Neural-network predictions (not calculations)

crystal; functional; remark; electron barrier [eV]
Im-3m W(110)/4H SiC(10-10) Schottky contact, fit 3; ML-r2SCAN+rVV10 with HSE06 band edges; this method failed a lab check; 1.6
Im-3m W(110)/P2/c GdTaO4(001) Schottky contact; ML-r2SCAN+rVV10 with HSE06 band edges; "this method failed a lab check; 4f levels left out"; 1.6
I4/mmm In(110) on F-43m CdTe(110); ML-r2SCAN+rVV10 with HSE06 band edges; this method failed a lab check; 0.4
I4/m Nb5Te4(110)/P-1 HfZrO4(101) [baddeleyite (-101)] Schottky contact; ML-r2SCAN+rVV10 with HSE06 band edges; this method failed a lab check; 1.4
I4/mcm Hf2Si(101)/Fm-3m BaTe(100) Schottky contact; ML-r2SCAN+rVV10 with HSE06 band edges; this method failed a lab check; 0.2
P6_3/mmc Pm(0001)/R-3m KLaO2(10-14) Schottky contact; ML-r2SCAN+rVV10 with HSE06 band edges; "this method failed a lab check; 4f levels left out"; 0.9
I4/mmm Pt2Si(112)/I4/mmm KAgO(101) Schottky contact; ML-r2SCAN+rVV10 with HSE06 band edges; this method failed a lab check; 1.5
P6_3/mmc Mg(0001)/Cmc2_1 SrBi2Ta2O9(110) Schottky contact; ML-r2SCAN+rVV10 with HSE06 band edges; this method failed a lab check; 0.0
P6/mmm TaB2(10-11)/C2/c Li3TaO4(001) Schottky contact; ML-r2SCAN+rVV10 with HSE06 band edges; this method failed a lab check; 2.1
R-3m Y2C(0001) on Fm-3m YN(100); ML-r2SCAN+rVV10 with HSE06 band edges; this method failed a lab check; -0.3
Pm-3m NiAl(110)/R-3m RbErO2(10-14) Schottky contact; ML-r2SCAN+rVV10 with HSE06 band edges; "this method failed a lab check; 4f levels left out"; 2.1
Fm-3m Al(110) on I-42m Cu2CdGeTe4(103), fit 2; ML-r2SCAN+rVV10 with HSE06 band edges; this method failed a lab check; 0.2
P63/mmc Co(0001) on F-43m GaSb(100); ML-r2SCAN+rVV10 with HSE06 band edges; this method failed a lab check; 0.6
P6_3/mmc Ti(0001)/I-42d AgGaSe2(101) Schottky contact; ML-r2SCAN+rVV10 with HSE06 band edges; this method failed a lab check; 0.2
I4_1md TaAs(001)/P6_3mc CdSe(10-10) Schottky contact; ML-r2SCAN+rVV10 with HSE06 band edges; this method failed a lab check; -0.1
Fm-3m Au(110)/C2/c YNbO4(010) Schottky contact; ML-r2SCAN+rVV10 with HSE06 band edges; this method failed a lab check; 1.2
Fm-3m Ag(110)/F-43m BN(100) Schottky contact; ML-r2SCAN+rVV10 with HSE06 band edges; this method failed a lab check; 3.2
P4/mmm BaNb4O6(001) on F-43m ZnSe(100); ML-r2SCAN+rVV10 with HSE06 band edges; this method failed a lab check; 0.4
R-3m Bi4Se3(0001)/Fm-3m MgO(100) Schottky contact; ML-r2SCAN+rVV10 with HSE06 band edges; this method failed a lab check; 4.6
R32 Ni3Se2(10-11)/Cmc2_1 Si2As2O(010) Schottky contact, fit 2; ML-r2SCAN+rVV10 with HSE06 band edges; this method failed a lab check; 1.5
P42/mnm IrO2(110) on R-3m MgAl2Se4(0001), fit 2; ML-r2SCAN+rVV10 with HSE06 band edges; this method failed a lab check; 1.6
P42/mnm IrO2(100) on Fm-3m MgO(100); ML-r2SCAN+rVV10 with HSE06 band edges; this method failed a lab check; 4.1
Fm-3m NiSi2(110)/P3_121 Se(10-10) Schottky contact; ML-r2SCAN+rVV10 with HSE06 band edges; this method failed a lab check; 1.0
Fm-3m Au(110)/P6_3mc CdSe(10-10) Schottky contact; ML-r2SCAN+rVV10 with HSE06 band edges; this method failed a lab check; 0.3
Fd-3m ScNi2(100)/R3m InSe(0001) Schottky contact; ML-r2SCAN+rVV10 with HSE06 band edges; this method failed a lab check; 0.6
Im-3m V(110)/R-3m CdCl2(0001) Schottky contact, fit 2; ML-r2SCAN+rVV10 with HSE06 band edges; this method failed a lab check; 0.5
P6/mmm TiB2(0001)/Cm AlGa3N4(010) [wurtzite (11-20)] Schottky contact; ML-r2SCAN+rVV10 with HSE06 band edges; this method failed a lab check; 1.0
C2/m Ni3Sn4(100)/Fm-3m ThO2(111) Schottky contact; ML-r2SCAN+rVV10 with HSE06 band edges; this method failed a lab check; 2.3
I4/mcm W5Si3(100)/Pnma YF3(010) Schottky contact; ML-r2SCAN+rVV10 with HSE06 band edges; this method failed a lab check; 3.3
P-6m2 NbN(10-10)/Pbcm TlF(100) Schottky contact; ML-r2SCAN+rVV10 with HSE06 band edges; this method failed a lab check; 2.6
Pm-3m SrMg(110)/Fm-3m MgO(100) Schottky contact; ML-r2SCAN+rVV10 with HSE06 band edges; this method failed a lab check; 2.1
R-3 Pd20Te7(11-20)/P6_3mc CdSe(10-10) Schottky contact; ML-r2SCAN+rVV10 with HSE06 band edges; this method failed a lab check; 0.3